These calculated values have been blurred a little, so none is exact

We ran approximate HSE06 on one Si atom in place of a host Hf atom with an empty Hf lattice site as its nearest neighbour in ferroelectric orthorhombic HfO2 (remark: the host may rearrange around Si_Hf–v_Hf(0); v_Hf(0) can rearrange into a lower defect; the host may rearrange around v_Hf(0); v_Hf can rearrange into a lower defect) and found that its complex binding energy for total charge 0 is 1.35 eV.